compound  method  remark  result
BL P$_2$Te$_3$  ML-r2SCAN+rVV10  this method failed a lab check  ideal work of separation 0.33 J m-2
P41212 Ti5Si4(100) on Pm-3m BaZrO3(110)  ML-r2SCAN+rVV10  this method failed a lab check  work of separation W$_{sep}$ 2.0 J m-2